Machine-learning estimates, not calculations

Formula	Functional	Remark	Result
cubic PtAl(110) on a hexagonal LaCu2(10-11) substrate	surrogate r2SCAN+rVV10	-	interface separation energy 2.93 J m-2
A15 W(100) on a cubic V3Sb(100) substrate	surrogate r2SCAN+rVV10	-	interface separation energy 5.98 J m-2
molybdite-structured MoO3(100)/AgMg(110) interface	surrogate r2SCAN+rVV10	this method failed a lab check: a work of adhesion's change between two substrates	work of interfacial separation per unit area 2.13 J m-2
rhombohedral Bi2Te3(0001) on an antifluorite Na2O(111) substrate	surrogate r2SCAN+rVV10	-	interface separation energy 0.33 J m-2
tetragonal NbPd3(001) on a rhombohedral MgTiO3(10-14) substrate	surrogate r2SCAN+rVV10	this method failed a lab check: work of separation	interface separation energy 1.84 J m-2
I4/mmm TaNi2(112) on Fm-3m Cu(111)	surrogate r2SCAN+rVV10	-	interface separation energy 3.48 J m-2
Pm-3m Ti3AlN(100) on Fm-3m Na2Se(111)	surrogate r2SCAN+rVV10	this method failed a lab check: work of separation	interface separation energy 0.6 J m-2
hexagonal Co(10-11) on a cubic FeNi3(110) substrate	surrogate r2SCAN+rVV10	-	interface separation energy 4.51 J m-2
WC-type ZrTe(10-10) on a hexagonal NbN(10-10) substrate	surrogate r2SCAN+rVV10	-	interface separation energy 0.39 J m-2
cubic BaNbO3(110) on a hexagonal Ti3Se4(10-10) substrate	surrogate r2SCAN+rVV10	-	interface separation energy 1.43 J m-2
Cmcm ScGe(111) on R-3m Ca2PI(10-14)	surrogate r2SCAN+rVV10	this method failed a lab check: work of separation	interface separation energy 0.89 J m-2
rhombohedral KSmS2(0001) on a trigonal MgCl2(0001) substrate	surrogate r2SCAN+rVV10	-	interface separation energy 0.17 J m-2